Estimates for ideal, clean interfaces

With ML-estimated r2SCAN+rVV10, we obtain for the tin(110)/niobium digermanide (0001) interface a work per unit area to separate the interface into two free surfaces of 1.86 J m-2.

With ML-estimated r2SCAN+rVV10, we obtain for P63/mmc La(0001) on I4/mcm CoSn2(100) a work per unit area to separate the interface into two free surfaces of 2.84 J m-2.

Calculations on the ruthenium aluminide (110)/Ti3AlN(110) interface with ML-estimated r2SCAN+rVV10 yield a work per unit area to separate the interface into two free surfaces of 4.74 J m-2.

Calculations on the Ti2InN(0001)/FeAl6(001) interface with ML-estimated r2SCAN+rVV10 yield a work per unit area to separate the interface into two free surfaces of 3.75 J m-2.

With ML-estimated r2SCAN+rVV10, we obtain for the hafnium trisulfide (001)/magnesium titanate (01-12) interface a work per unit area to separate the interface into two free surfaces of 0.39 J m-2.

Calculations on the LaRh2(100)/titanium trialuminide (001) interface with ML-estimated r2SCAN+rVV10 yield a work per unit area to separate the interface into two free surfaces of 4.18 J m-2.

With ML-estimated r2SCAN+rVV10, we obtain for the trigonal lanthanum oxide (01-11)/lanthanum oxyfluoride (101) interface a work per unit area to separate the interface into two free surfaces of 1.24 J m-2.

Calculations on Fm-3m Ag(100) on Fddd RuGa2(111) with ML-estimated r2SCAN+rVV10 (remark: this method failed a lab check: work of separation) yield a work per unit area to separate the interface into two free surfaces of 2.13 J m-2.

With ML-estimated r2SCAN+rVV10, we obtain for the strontium polonide (100)/tin monoxide (001) interface a work per unit area to separate the interface into two free surfaces of 0.32 J m-2.

Calculations on the iridium(111)/indium nitride (0001)B interface with ML-estimated r2SCAN+rVV10 (remark: this method failed a lab check: work of separation) yield a work per unit area to separate the interface into two free surfaces of 2.99 J m-2.

Calculations on the titanium aluminide (101)/Na2PtO2(011) interface with ML-estimated r2SCAN+rVV10 (remark: this method failed a lab check: work of separation) yield a work per unit area to separate the interface into two free surfaces of 0.83 J m-2.

Calculations on Cmm2 V2MoO8(010) on Fm-3m Rb2S(110) with ML-estimated r2SCAN+rVV10 yield a work per unit area to separate the interface into two free surfaces of 0.77 J m-2.

Calculations on the LaZn(110)/gadolinium aluminate (100) interface with ML-estimated r2SCAN+rVV10 (remark: this method failed a lab check: work of separation) yield a work per unit area to separate the interface into two free surfaces of 1.7 J m-2.

With ML-estimated r2SCAN+rVV10, we obtain for the silicon carbide (111)B (F-43m)/potassium bismuthide (0001) interface a work per unit area to separate the interface into two free surfaces of 1.68 J m-2.

With ML-estimated r2SCAN+rVV10, we obtain for P4/mmm BaNb4O6(001) on P63/mmc Tm(0001) a work per unit area to separate the interface into two free surfaces of 2.94 J m-2.

With ML-estimated r2SCAN+rVV10, we obtain for the praseodymium oxychloride (001)/LiC(011) interface a work per unit area to separate the interface into two free surfaces of 0.22 J m-2.

Calculations on the Ti2GaC(0001)/ZrRh3(100) interface with ML-estimated r2SCAN+rVV10 yield a work per unit area to separate the interface into two free surfaces of 5.72 J m-2.

With ML-estimated r2SCAN+rVV10, we obtain for the iridium(111)/N-terminated tantalum nitride (10−12) (tungsten carbide type) interface (remark: this method has passed no lab check, and failed one on pairs that react) a reversible work per unit area to separate the interface into two free surfaces of 2.84 J m-2.

With ML-estimated r2SCAN+rVV10, we obtain for the nickel carbide (10-14)/sodium iodide (100) interface (remark: this method failed a lab check: work of separation) a work per unit area to separate the interface into two free surfaces of 0.94 J m-2.

Calculations on the trichromium silicide (111)/Cu2MgSiSe4(110) interface with ML-estimated r2SCAN+rVV10 (remark: this method failed a lab check: work of separation) yield a work per unit area to separate the interface into two free surfaces of 2.01 J m-2.

Calculations on the terbium arsenide (100)/Ti2AlC(0001) interface with ML-estimated r2SCAN+rVV10 yield a work per unit area to separate the interface into two free surfaces of 2.61 J m-2.

With ML-estimated r2SCAN+rVV10, we obtain for Pm-3m TiIr3(100) on P63/mmc Er(10-10) a work per unit area to separate the interface into two free surfaces of 4.83 J m-2.

With ML-estimated r2SCAN+rVV10, we obtain for the NdPt2(111)/Pt3Ge(101) interface a work per unit area to separate the interface into two free surfaces of 3.96 J m-2.

Calculations on the YMg(100)/Pd7Se2(10-1) interface with ML-estimated r2SCAN+rVV10 yield a work per unit area to separate the interface into two free surfaces of 4.35 J m-2.

With ML-estimated r2SCAN+rVV10, we obtain for Immm Sr2PdO3(001) on R-3m NaLuS2(0001) a work per unit area to separate the interface into two free surfaces of 0.73 J m-2.